# Learned estimates of DFT results for real and hypothetical materials

Q: What does an ML model of a dielectric-dependent hybrid + SOC give for the Sr$_{0.5}$Pb$_{0.5}$Zr$_{0.25}$Sn$_{0.75}$O$_3$/Ba$_{0.5}$Sr$_{0.5}$Zr$_{0.5}$Sn$_{0.5}$O$_3$ heterojunction, pseudomorphic on KNbO$_3$(001) (remark: this method failed a lab check)?
A: The electron barrier from the first layer into the second is 1.50 eV.

Q: What does ML-r2SCAN+rVV10 give for glassy Al$_{32.5}$Ta$_{3.1}$Zr$_{2.7}$O$_{61.8}$ (remark: a learned potential made the glass)?
A: The density is 3.99 g/cm³.

Q: What does ML-HSE06 + SOC give for the Ga$_{0.125}$Al$_{0.875}$Sb/AlSb heterojunction, pseudomorphic on InAs(001) (remark: this method failed a lab check)?
A: The hole barrier from the first layer into the second is 0.06 eV.

Task: estimate the ML-DFT (r2SCAN) result for Ac and Se on each other's sites in AcSeF (space group P6$_3$/mmc, no. 194) (charge: 0).
Answer: energy to exchange two nearby atoms 9.54 eV

Q: What does ML-DFT (r2SCAN) give for Pr5Ni6In11 (space group F222)?
A: The plasma frequency is 2.22 eV.

Task: estimate the ML-r2SCAN+rVV10 result for amorphous Ge19As30S46W5 (remark: a learned potential made the glass).
Answer: density 3.61 g/cm³

Q: What does ML-hybrid DFT (HSE06) give for Be$_3$Tl$_6$I$_8$Br$_4$ (space group P2$_1$/m, no. 11)?
A: The electronic permittivity is 4.51.

Q: What does ML-DFT (r2SCAN) give for Ca2Sb2O2Te3 (space group R3) (remark: without LO-TO splitting)?
A: The highest zone-center phonon frequency is 508 cm⁻¹.